Machine-learning estimates, not calculations

Formula; Space group; Case; Method; Remark; Result
diamond cubic Si; Fd-3m; interstitial Cr next to interstitial F; estimated DFT-HSE06; shallow levels aren't counted; transition level above valence band (+2/0) 0.24 eV
o-hafnia; Pca21; defect pair of interstitial nitrogen and interstitial vanadium; estimated DFT-HSE06; shallow levels aren't counted; transition level above valence band (-1/-2) 5.04 eV